Approximate values from a learned model for known or invented materials (not simulated directly)

[ML-r2SCAN+rVV10] diarsenic trisulfide (As2S3) in Ia-3d, cubic: shear modulus = 6 GPa
[ML-HSE06 + SOC] Al0.6875Ga0.3125As0.1875P0.8125/AlGaAs (Al fraction 0.625) on a (001) In0.3125Ga0.6875P substrate (remark: this method failed a lab check): CBM of Al0.625Ga0.375As relative to Al0.6875Ga0.3125As0.1875P0.8125 = 0.3 eV